Surrogate-model predictions

With surrogate r2SCAN+rVV10, we obtain for Fm-3m AgBr(100) on Cmcm AgCuS(110) an interfacial work of separation of 0.59 J m⁻².

With surrogate r2SCAN+rVV10, we obtain for YSi(111) covered by TaC(100) an interfacial work of separation of 1.66 J m⁻².

With surrogate r2SCAN+rVV10, we obtain for NbRu(101) covered by TiRu(110) an interfacial work of separation of 4.99 J m⁻².

With surrogate r2SCAN+rVV10, we obtain for Ni₃Se₂(101̄1) covered by K(100) an interfacial work of separation of 1.09 J m⁻².

Calculations on FeP₂(010) covered by ZrAl₃(001) with surrogate r2SCAN+rVV10 (remark: this method failed a lab check: work of separation) yield an interfacial work of separation of 2.39 J m⁻².

Calculations on CaF₂(111) covered by CrB(111) with surrogate r2SCAN+rVV10 (remark: this method failed a lab check: work of separation) yield an interfacial work of separation of 0.54 J m⁻².

Calculations on YPO₄(110) covered by LaRh(001) with surrogate r2SCAN+rVV10 (remark: this method failed a lab check: work of separation) yield an interfacial work of separation of 0.96 J m⁻².

With surrogate r2SCAN+rVV10, we obtain for BaMoO₄(001) covered by HoHg(100) (remark: this method failed a lab check: work of separation) an interfacial work of separation of 1.97 J m⁻².

With surrogate r2SCAN+rVV10, we obtain for the Ir(111)/W5Si3-structured W₅Si₃(101) interface (remark: this method has passed no lab check, and failed one on pairs that react) an interfacial work of separation of 5.19 J m⁻².

With surrogate r2SCAN+rVV10, we obtain for Fm-3m Fe3Al(100) on Fm-3m LaH2(110) an interfacial work of separation of 1.84 J m⁻².

With surrogate r2SCAN+rVV10, we obtain for Cu₂ZnGeS₄(001) covered by YScO₃(100) an interfacial work of separation of 0.73 J m⁻².

With surrogate r2SCAN+rVV10, we obtain for Fm-3m Pd(111) on Cmcm Sr3Sn2O7(100) (remark: this method failed a lab check: work of separation) an interfacial work of separation of 1.03 J m⁻².

Calculations on LaRh₂(111) covered by NbSb₂(101̄) with surrogate r2SCAN+rVV10 yield an interfacial work of separation of 2.24 J m⁻².

With surrogate r2SCAN+rVV10, we obtain for MgBr₂(0001) covered by MgAu(100) (remark: this method failed a lab check: work of separation) an interfacial work of separation of 0.28 J m⁻².

Calculations on ZrGeO₄(001) covered by PtTe(0001) with surrogate r2SCAN+rVV10 (remark: this method failed a lab check: work of separation) yield an interfacial work of separation of 0.37 J m⁻².

With surrogate r2SCAN+rVV10, we obtain for LuMg(110) covered by Ru₂Si(100) an interfacial work of separation of 4.32 J m⁻².

Calculations on WO₃(001) covered by InGaN₂(010) [wurtzite (10-10)] with surrogate r2SCAN+rVV10 yield an interfacial work of separation of 0.91 J m⁻².

With surrogate r2SCAN+rVV10, we obtain for Cr₃C₂(101) covered by NiMnSb(110) an interfacial work of separation of 3.14 J m⁻².

Calculations on Im-3m Nb(110) on Pnma YF3(111) with surrogate r2SCAN+rVV10 (remark: this method failed a lab check: work of separation) yield an interfacial work of separation of 1.01 J m⁻².

Calculations on Pb₂ZrTiO₆(100) [perovskite (110)] covered by ZnGa₂O₄(110) with surrogate r2SCAN+rVV10 yield an interfacial work of separation of 2.83 J m⁻².

Calculations on NiSb(101̄1) covered by Cd(0001) with surrogate r2SCAN+rVV10 yield an interfacial work of separation of 1.66 J m⁻².

Calculations on P63/mmc Li3As(10-10) on Pnma SnS(100) with surrogate r2SCAN+rVV10 yield an interfacial work of separation of 0.47 J m⁻².

Calculations on VTc(110) covered by NiSi(111) with surrogate r2SCAN+rVV10 yield an interfacial work of separation of 4.88 J m⁻².

Calculations on Ba₃As₂O₈(0001) covered by OsP₂(001) with surrogate r2SCAN+rVV10 yield an interfacial work of separation of 0.81 J m⁻².

Calculations on CdZnTe₂(100) [zincblende (110)] covered by FeNi(101) with surrogate r2SCAN+rVV10 (remark: this method failed a lab check: work of separation) yield an interfacial work of separation of 1.47 J m⁻².

With surrogate r2SCAN+rVV10, we obtain for P63/mmc Hf(0001) on P63/mmc ScTe(10-10) an interfacial work of separation of 1.48 J m⁻².

With surrogate r2SCAN+rVV10, we obtain for P63/mmc Ti2GaN(0001) on P42/nmc HfO2(001) (remark: this method failed a lab check: work of separation) an interfacial work of separation of 3.18 J m⁻².

With surrogate r2SCAN+rVV10, we obtain for TaB₂(0001) covered by TaN(101̄0) [P6̄m2] an interfacial work of separation of 3.76 J m⁻².

Calculations on Imm2 Cu2GeTe3(010) on Pm-3m VRh3(110) with surrogate r2SCAN+rVV10 yield an interfacial work of separation of 2.56 J m⁻².

With surrogate r2SCAN+rVV10, we obtain for P63/mmc Mg(10-11) on P63/mmc CuAlO2(11-20) (remark: this method failed a lab check: work of separation) an interfacial work of separation of 1.2 J m⁻².

Calculations on ScAlN₂(010) [wurtzite (10-10)] covered by hexagonal La(0001) with surrogate r2SCAN+rVV10 (remark: this method failed a lab check: work of separation) yield an interfacial work of separation of 2.07 J m⁻².

With surrogate r2SCAN+rVV10, we obtain for Cr₃C₂(100) covered by Mo(100) an interfacial work of separation of 4.94 J m⁻².